P6/mmm YCo5(10-10) on Fm-3m BaO(100) | ML-r2SCAN+rVV10 | shortest distance across 1.96 Å
monoclinic Pr2SbO5Br (space group P2_1/c) | ML-DFT-r2SCAN | elastic constant (C12) 71 GPa
L21 Ti2MnAl | ML-DFT-r2SCAN | size of the spin polarisation at Fermi level 24.0 %
Zn2HgSrSe4 (space group P-1) | ML-GW (G0W0 from r2SCAN) | estimated least direct gap 2.18 eV
monoclinic Y8U2CrO20 (space group P2/m) | ML-DFT-r2SCAN | electron density of states mass 8.0 m_e
KLa3Y3In3Fe3 (space group Amm2) | ML-DFT-r2SCAN | interband ε2 (1 eV) 30.6
anti-Ruddlesden–Popper Ca4Bi2O, lanthanum replacing calcium (La_Ca) | ML-DFT-HSE06 (remark: further charges may be stable) | transition level below conduction band (+1/0) 0.00 eV
ErPO4 (space group I41/a) | ML-r2SCAN+U | vibrational free energy (200 K) 81.1 meV/atom
Ba2ZrO4 (001) [I4/mmm] with a ThNi2 (10-10) [P6/mmm] overlayer | ML-r2SCAN+rVV10 | shortest distance across 1.88 Å
triclinic Ra2ZnInBrOF4 (space group P-1) | ML-DFT-HSE06 | estimated band gap with spin-orbit coupling 3.31 eV
monoclinic Ag3GaI6 (space group C2/m) | ML-DFT-r2SCAN | strongest infrared line's intensity 158 km/mol
triclinic Ba2MnCu (space group P1) | ML-r2SCAN+rVV10 | states at Fermi level 0.71 per eV per atom
orthorhombic Ca3Ag3Ga8 (space group Immm) | ML-DFT-r2SCAN | cohesive energy 3.10 eV/atom
trigonal BeSnN2 (space group P3m1) | ML-r2SCAN+rVV10 | highest phonon frequency 874 cm-1
monoclinic Y3Mg7Co3Ge2Ir9 (space group Pm) | ML-DFT-r2SCAN | interband ε2 (1.25 eV) 32.6
tetragonal CaZr2Ga2IrPd3 (space group I-4) | ML-DFT-r2SCAN | colour CIELAB (L*) 74.8